Surrogate-model predictions

estimated DFT (r2SCAN) predicts that interstitial Fe diffusion in diamond-cubic C (Fd-3m) (singly positive) has a migration barrier of 1.04 eV.
ML-predicted hybrid DFT (HSE06) gives the vacancy-Mn pair (V(N)–Mn(Al)) in w-AlN a complex binding energy ((Mn(Al)-V(N))[2+] from Mn(Al)[+] + V(N)[+], energy cost of separating the pair) of 0.8 eV.
ML-predicted hybrid DFT (HSE06) gives the Ti-Fe pair (Ti(W)–Fe(W)) in 2H-WSe2 (P6_3/mmc) a complex binding energy ((Fe(W)-Ti(W))[-] from Fe(W)[0] + Ti(W)[-], energy cost of separating the pair) of 0.05 eV.
estimated hybrid DFT (HSE06) gives interstitial Ti diffusion in bixbyite Y2O3 (Ia-3) (singly positive) a migration barrier of 1.86 eV.
estimated hybrid DFT (HSE06) gives interstitial Sc diffusion in zinc-blende InP (F-43m) (triply positive) a migration barrier of 1.66 eV.
estimated hybrid DFT (HSE06) predicts that the Fe-Al pair (Fe(Hf)–Al(Hf)) in m-HfO2 has a complex binding energy ((Al(Hf)-Fe(Hf))[+] from Al(Hf)[0] + Fe(Hf)[+], energy cost of separating the pair) of 0.55 eV.
ML-estimated DFT (r2SCAN) gives interstitial I diffusion in 3C-SiC (F-43m) (net charge 0) a migration barrier of 1.44 eV.
surrogate hybrid DFT (HSE06) gives Mg on Ge's site next to interstitial Mn in rutile GeO2 (P42/mnm) a complex binding energy ((Mg(Ge)-Mn(i))[2+] from Mg(Ge)[-] + Mn(i)[3+], energy cost of separating the pair) of 3.35 eV.
estimated hybrid DFT (HSE06) gives the complex formed by the vanadium interstitial and a Hf dopant on a Ga site in CuAu-I ordered InGaAs2 (P-4m2) (ordered arrangement of the alloy atoms) a complex binding energy ((Hf(Ga)-vanadium(i))[+] from Hf(Ga)[+] + vanadium(i)[+] + e⁻, energy cost of separating the pair) of 0.04 eV.
ML-DFT (r2SCAN) gives Se migration by the vacancy mechanism in MgO (Fm-3m) (rock-salt, on O's site, paired with a vacancy of O, charge +2) a migration barrier of 2.75 eV.
ML-hybrid DFT (HSE06) predicts that the W-Ti pair (W(Ga)–Ti(Ga)) in α-GaN has a complex binding energy ((Ti(Ga)-W(Ga))[2+] from Ti(Ga)[+] + W(Ga)[+], energy cost of separating the pair) of -0.28 eV.
ML-predicted hybrid DFT (HSE06) predicts that the N-Y pair (N(i)–Y(In)) in InGaZnO4 (P2/m) (ordered arrangement of the alloy atoms) has a complex binding energy ((Y(In)-N(i))[-] from Y(In)[0] + N(i)[-], energy cost of separating the pair) of 0.42 eV.
surrogate hybrid DFT (HSE06) predicts that the Zr-Mo pair (Zr(La)–Mo(La)) in A-La2O3 (remark: shallow levels aren't counted) has a (2-/3-) charge transition level above the VBM of 4.93 eV.
estimated hybrid DFT (HSE06) gives the Nb-Be pair (Nb(Sn)–Be(Sn)) in rutile SnO2 a complex binding energy ((Be(Sn)-Nb(Sn))[2+] from Be(Sn)[+] + Nb(Sn)[+], energy cost of separating the pair) of 0.12 eV.
ML-estimated hybrid DFT (HSE06) gives the Al–vacancy pair (V(Si)–Al(Si)) in diamond cubic Si (Fd-3m) a complex binding energy ((Al(Si)-V(Si))[2-] from Al(Si)[-] + V(Si)[-], energy cost of separating the pair) of 0.83 eV.
estimated DFT (r2SCAN) predicts that Ge migration by the interstitial mechanism in ZnTe (F-43m) (zinc-blende, charge +2) has a migration barrier of 0.89 eV.
ML-estimated hybrid DFT (HSE06) predicts that the Be-S pair (Be(i)–S(O)) in rutile TiO2 (P4_2/mnm) (remark: shallow levels aren't counted) has a (6+/4+) charge transition level above the VBM of 1.19 eV.
ML-estimated hybrid DFT (HSE06) gives the Cl-Hf pair (Cl(i)–Hf(Zn)) in wurtzite ZnO (P6_3mc) a complex binding energy ((Hf(Zn)-Cl(i))[2+] from Hf(Zn)[2+] + Cl(i)[+] + e⁻, energy cost of separating the pair) of -0.74 eV.
ML-hybrid DFT (HSE06) gives the Si-Sc pair (Si(In)–Sc(In)) in bixbyite In2O3 (Ia-3) a complex binding energy (Fermi level at the host's own trapped hole's level, energy cost of separating the pair) of 0.34 eV.
ML-hybrid DFT (HSE06) predicts that Se on O's site next to interstitial H in θ-Al2O3 (C2/m) has a complex binding energy ((Se(O)-H(i))[3+] from Se(O)[2+] + H(i)[+], energy cost of separating the pair) of -0.91 eV.
ML-hybrid DFT (HSE06) gives the Y-Sc pair (Y(Hf)–Sc(Zr)) in HfZrO4 (Pc) (ordered arrangement of the alloy atoms) a complex binding energy ((Sc(Zr)-Y(Hf))[+] from Sc(Zr)[+] + Y(Hf)[0], energy cost of separating the pair) of 0.91 eV.
estimated hybrid DFT (HSE06) predicts that the Si-Be pair (Si(La)–Be(La)) in rhombohedral perovskite LaAlO3 (remark: shallow levels aren't counted) has a (2-/4-) charge transition level above the VBM of 5.21 eV.
estimated DFT (r2SCAN) gives Al-vacancy-assisted migration of Al-site Te in fcc Al (Fm-3m) a migration barrier of 0.99 eV.
surrogate hybrid DFT (HSE06) gives the Si-Cl pair (Si(Zn)–Cl(S)) in zinc-blende ZnS a complex binding energy (EF = Ev + Eg/2, energy cost of separating the pair) of -0.9 eV.
ML-estimated hybrid DFT (HSE06) predicts that a vacancy of Ga next to interstitial O in β-Ga2O3 (C2/m) has a complex binding energy (EF = Ev + Eg/2, energy cost of separating the pair) of 1.92 eV.
ML-predicted hybrid DFT (HSE06) gives the P-La pair (P(W)–La(W)) in 2H-WS2 (P6_3/mmc) (remark: shallow levels aren't counted) a (2-/3-) charge transition level above the VBM of 1.47 eV.
ML-hybrid DFT (HSE06) gives Mg on Si's site next to interstitial Cr in alpha-quartz SiO2 (P3221) (remark: shallow levels aren't counted) a (0/-) charge transition level above the VBM of 3.75 eV.
ML-estimated hybrid DFT (HSE06) predicts that the Nb-Ba pair (Nb(Zr)–Ba(Zr)) in monoclinic ZrO2 (P2_1/c) has a complex binding energy ((Ba(Zr)-Nb(Zr))[2-] from Ba(Zr)[2-] + Nb(Zr)[0], energy cost of separating the pair) of 0.2 eV.
ML-estimated DFT (r2SCAN) gives Pt-vacancy-assisted migration of Pt-site Nb in fcc Pt (Fm-3m) a migration barrier of 1.43 eV.
estimated hybrid DFT (HSE06) gives the Se-O pair (Se(F)–O(F)) in CaF2 (Fm-3m) a complex binding energy (EF = Ev + Eg/2, energy cost of separating the pair) of 0.81 eV.
surrogate hybrid DFT (HSE06) gives Li on Zn's site next to Si on Se's site in zinc-blende ZnSe (F-43m) a complex binding energy ((Li(Zn)-Si(Se))[2-] from Li(Zn)[-] + Si(Se)[-], energy cost of separating the pair) of -0.4 eV.
surrogate hybrid DFT (HSE06) gives Ge on Mo's site next to interstitial F in 2H-MoS2 (P63/mmc) a complex binding energy ((Ge(Mo)-F(i))[3-] from Ge(Mo)[2-] + F(i)[-], energy cost of separating the pair) of -0.69 eV.